Rough figures, taken from calculations and perturbed at random

Task: estimate the approximate HSE06 result for the Be_Si-Ge_Si complex in 4H-SiC (remark: Be_Si–Ge_Si(+1) may not be converged; at or just beyond a band edge in HSE06).
Answer: CBM-referenced depth of ε(+1/0) 3.46 eV